orthorhombic UZr3Tc4 in Pmmm, no. 47; ML-r²SCAN; bulk elastic modulus 177 GPa
monoclinic LaRuSn in C2/m, no. 12, interstitial Ru (Ru_i) diffusion, path: the easiest; ML-r2SCAN on a learned potential's paths; E_mig 0.86 eV
monoclinic Te3BrCl7 in Cm, no. 8; ML-r2SCAN+rVV10; effective mass of holes 2.17 m0
AgGaTe2 (110) (I-42d) with a CaMg2Bi2 (0001) (P-3m1) overlayer; ML-r2SCAN+rVV10 (remark: this method failed a lab check); work of separation (WoS) 0.59 J m⁻²
YCu3Ag2PdPt5 in I-4m2, (1110) surface; ML-r²SCAN; surface energy 1.55 J m⁻²
Ru2AlGe in P3m1, (0001) surface; ML-r²SCAN; surface energy 2.03 J m⁻²
AgMg (110) on C-terminated WC (0001) (tungsten carbide structure); ML-r2SCAN+rVV10 (remark: this method failed a lab check); interfacial cleavage energy 3.77 J m⁻²
rhombohedral Zr2Co3Pt in R-3m, no. 166; ML-r²SCAN; bulk elastic modulus 172 GPa
tetragonal Sr7Mg21Al11Ni4Ag7 in P4/mmm, no. 123; ML-r²SCAN; predicted E_gap 0.00 eV
triclinic Ge12H22N4 in P-1, no. 2; ML-r2SCAN+rVV10; conduction-band effective mass 0.74 m0
crystalline Hf3NbN4/amorphous Al2O3 gate stack; ML-r²SCAN (remark: a learned potential made the glass; this method failed a lab check); effective metal work function 4.99 eV
cubic Rb2PaSbO6 in Fm-3m, no. 225, neutral vacant O site, O-rich conditions; ML-r²SCAN; formation enthalpy 4.20 eV